Estimated by a model fitted to DFT

{"compound": "I-42d SiO2(001) on Fm-3m PbS(100)", "method": "surrogate r²SCAN+rVV10", "work of separation [J/m²]": 1.28}